PrVO4 in P4/nbm, at 300 K
functional: ML-DFT (r2SCAN)
heat-capacity-weighted mean anharmonic linewidth relative to frequency (%): 1.76

MnCa3Sb2O9 in Pmmm, temp. 300 K
functional: ML-r²SCAN+U
heat-capacity-weighted mean anharmonic linewidth relative to frequency (%): 3.29

RuRaO4 in Pnma, temp. 300 K
functional: ML-DFT (r2SCAN)
heat-capacity-weighted mean anharmonic linewidth relative to frequency (%): 7.54

V2CuBaO7 in P-1, temp. 300 K
functional: ML-DFT (r2SCAN)
heat-capacity-weighted mean anharmonic linewidth relative to frequency (%): 2.73

Al3LuC3 in Pbca, temp. 300 K
functional: ML-DFT (r2SCAN)
heat-capacity-weighted mean anharmonic linewidth relative to frequency (%): 2.03

ordered K2.5Rb1.5MgTeC2O9 in P-1, temp. 300 K
functional: ML-DFT (r2SCAN)
heat-capacity-weighted mean anharmonic linewidth relative to frequency (%): 6.75

ZnSrAsF in P4/nmm, temp. 300 K
functional: ML-DFT (r2SCAN)
heat-capacity-weighted mean anharmonic linewidth relative to frequency (%): 2.17

TaSrF7 in P21/m, temp. 300 K
functional: ML-DFT (r2SCAN)
heat-capacity-weighted mean anharmonic linewidth relative to frequency (%): 5.95

BiNiY in F-43m, temp. 300 K
functional: ML-DFT (r2SCAN)
heat-capacity-weighted mean anharmonic linewidth relative to frequency (%): 0.81

Cd6Al4Mg3Te15 in P-42m, temp. 300 K
functional: ML-DFT (r2SCAN)
heat-capacity-weighted mean anharmonic linewidth relative to frequency (%): 1.43

NiCaP2O7 in P-1, temp. 300 K
functional: ML-r²SCAN+U
heat-capacity-weighted mean anharmonic linewidth relative to frequency (%): 2.69

RbAuSe in Pmma, at 300 K
functional: ML-r²SCAN+rVV10
heat-capacity-weighted mean anharmonic linewidth relative to frequency (%): 4.69

Mg4MnN4 in P-1, at 300 K
functional: ML-DFT (r2SCAN)
heat-capacity-weighted mean anharmonic linewidth relative to frequency (%): 1.59

CaTcO4Br in C2/m, at 300 K
functional: ML-r²SCAN+rVV10
heat-capacity-weighted mean anharmonic linewidth relative to frequency (%): 6.39

Sc2ZnS4 thiospinel, temp. 300 K
functional: ML-r²SCAN+rVV10
heat-capacity-weighted mean anharmonic linewidth relative to frequency (%): 1.45

SnMgAg2Te4 in P2, temp. 300 K
functional: ML-DFT (r2SCAN)
heat-capacity-weighted mean anharmonic linewidth relative to frequency (%): 4.62

ZrSi3S4O16 in P312, at 300 K
functional: ML-DFT (r2SCAN)
heat-capacity-weighted mean anharmonic linewidth relative to frequency (%): 3.37

LiSr3Be3(BO3)3F4 in R3m, at 300 K
functional: ML-DFT (r2SCAN)
heat-capacity-weighted mean anharmonic linewidth relative to frequency (%): 3.98

BaN2Mg2 in I4/mcm, temp. 300 K
functional: ML-DFT (r2SCAN)
heat-capacity-weighted mean anharmonic linewidth relative to frequency (%): 2.18

ZrTl2Se3 in P21/m, temp. 300 K
functional: ML-r²SCAN+rVV10
heat-capacity-weighted mean anharmonic linewidth relative to frequency (%): 4.83

Sn2Al4KP5 in Cc, temp. 300 K
functional: ML-r²SCAN+rVV10
heat-capacity-weighted mean anharmonic linewidth relative to frequency (%): 1.24

CaTeO4 in I41/a, at 300 K
functional: ML-DFT (r2SCAN)
heat-capacity-weighted mean anharmonic linewidth relative to frequency (%): 2.17

MgGe3S6O24 in R3, temp. 300 K
functional: ML-DFT (r2SCAN)
heat-capacity-weighted mean anharmonic linewidth relative to frequency (%): 3.78

ordered Cs1.5Rb1.5SrCu7Se3S3 in P-1, temp. 300 K
functional: ML-DFT (r2SCAN)
heat-capacity-weighted mean anharmonic linewidth relative to frequency (%): 5.35